Estimated by a model fitted to DFT

* Pnma Ru2Si(001) on Cmc21 Bi2SiO5(100): ML-predicted r2SCAN+rVV10 (remark: this method failed a lab check: work of separation) work of separation 2.23 J/m²
* Ce(001) on TaN-ended Ta2N(10−11) (ε-Fe2N structure): ML-predicted r2SCAN+rVV10 (remark: this method has passed no lab check, and failed one on pairs that react) work of separation 3.08 J/m²
* Fd-3m NdMg2(110) on Fm-3m Cs2TeCl6(110): ML-predicted r2SCAN+rVV10 (remark: this method failed a lab check: work of separation) work of separation 2 J/m²
* CoGa3(001) on NaI(100): ML-predicted r2SCAN+rVV10 (remark: this method failed a lab check: work of separation) work of separation 0.59 J/m²
* Pnma Ni2Si(001) on P63/mmc Tc(10-11): ML-predicted r2SCAN+rVV10 work of separation 5 J/m²
* NbRu(110) on ZnAl2Se4(100): ML-predicted r2SCAN+rVV10 (remark: this method failed a lab check: work of separation) work of separation 1.87 J/m²
* Pm-3m SrTiO3(100) on P-4m2 Si3Ge(110) [diamond structure (100)]: ML-predicted r2SCAN+rVV10 work of separation 1.8 J/m²
* Be(0001) on NiSi2(111) (fluorite structure): ML-predicted r2SCAN+rVV10 (remark: this method has passed no lab check, and failed one on pairs that react) work of separation 2.1 J/m²
* R-3m HgIn(10-14) on F-43m CdSe(100): ML-predicted r2SCAN+rVV10 (remark: this method failed a lab check: work of separation) work of separation 0.8 J/m²
* I4/mmm Bi2O2Se(101) on Imma Zn2SnO4(001) [spinel (100)]: ML-predicted r2SCAN+rVV10 work of separation 1.09 J/m²
* Mo2GaC(10-10) on OsAl2(001): ML-predicted r2SCAN+rVV10 (remark: this method failed a lab check: work of separation) work of separation 2.93 J/m²
* Ag(110) on CaAg(010): ML-predicted r2SCAN+rVV10 work of separation 1.94 J/m²
* TbPO4(100) on hexagonal MoTe2(0001): ML-predicted r2SCAN+rVV10 work of separation 0.35 J/m²
* Nb2B3(010) on OsAl2(001): ML-predicted r2SCAN+rVV10 (remark: this method failed a lab check: work of separation) work of separation 4.82 J/m²
* Y2C(10-14) on hexagonal Co(0001): ML-predicted r2SCAN+rVV10 work of separation 2.82 J/m²
* Pm-3m FeNi3(100) on P-4m2 Ga2AsP(001) [zincblende (100)]: ML-predicted r2SCAN+rVV10 (remark: this method failed a lab check: work of separation) work of separation 3.29 J/m²